| compound | space group | method | remark | result |
|---|---|---|---|---|
| monoclinic C₈H₁₆O₆S₄Sn | C2/c, No. 15 | ML-HSE06 | - | optical permittivity ε_opt 2.80 |
| InAlP (37.5% In)/Ge heterojunction (substrate: GaAs(001)) | - | ML-HSE06 + spin-orbit coupling | this method failed a lab check | conduction-band edge of Ge above that of In₀.₃₇₅Al₀.₆₂₅P 0.00 eV |
| Mg2Sc3VS8 | R-3m | ML-HSE06 | - | enthalpy of formation -1.84 eV per atom |
| cubic TiOs₂Ge (331) | Fm3̄m, No. 225 | ML-r²SCAN | - | work function Φ 4.39 eV |